Surrogate-model predictions

yttrium aluminum oxide (Y₃Al₅O₁₂) in Ia3̄d, interstitial Hf diffusion, garnet, q = +2 | ML-predicted HSE | migration barrier: 1.4 eV
SiC in P6₃mc, C-vacancy-assisted migration of C-site O, 4H, q = -2 | ML-predicted r²SCAN | migration barrier: 3.75 eV
aluminum arsenide (AlAs) in F4̄3m, interstitial Sb diffusion, zinc-blende, q = +3 | ML-HSE | migration barrier: 1.65 eV
titanium oxide (TiO₂) in I4₁/amd, interstitial Sn diffusion, anatase, q = 0 | ML-r²SCAN | migration barrier: 1.02 eV
SiO₂ in P3₂21, interstitial Te diffusion, α-quartz, q = 0 | ML-r²SCAN | migration barrier: 0.6 eV
strontium titanium oxide (SrTiO₃) in I4/mcm, interstitial Zr diffusion, tetragonal, q = +2 | ML-estimated HSE | migration barrier: 1.94 eV
Ge in Fd3̄m, Ge-vacancy-assisted migration of Ge-site Cd, diamond-cubic, q = -4 | ML-predicted r²SCAN | migration barrier: 1.52 eV
BAs in F4̄3m, interstitial Re diffusion, zinc-blende, q = +3 | ML-estimated r²SCAN | migration barrier: 2.4 eV